{"compound": "(C6H18O2)Cl2", "space_group": "P-1", "method": "ML-r2SCAN+rVV10", "ΔE_f [eV atom⁻¹]": -0.40}
{"compound": "La6PTe5", "space_group": "P1", "method": "ML-r2SCAN+rVV10", "ΔE_f [eV atom⁻¹]": -1.84}
{"compound": "trigonal Cs2SeS", "space_group": "P31m", "method": "ML-r2SCAN", "ΔE_f [eV atom⁻¹]": -1.12}
{"compound": "tetragonal CdBaTe2", "space_group": "I4/mcm", "method": "ML-r2SCAN+rVV10", "ΔE_f [eV atom⁻¹]": -1.28}
{"compound": "orthorhombic Sn2NiSm", "space_group": "Cmcm", "method": "ML-r2SCAN", "ΔE_f [eV atom⁻¹]": -0.62}
{"compound": "orthorhombic AlIn3F6", "space_group": "Immm", "method": "ML-r2SCAN", "ΔE_f [eV atom⁻¹]": -2.59}
{"compound": "cubic In2FeTi3N", "space_group": "Fd-3m", "method": "ML-r2SCAN", "ΔE_f [eV atom⁻¹]": -0.61}
{"compound": "trigonal Sc8S", "space_group": "P-3m1", "method": "ML-r2SCAN+D4", "ΔE_f [eV atom⁻¹]": -0.40}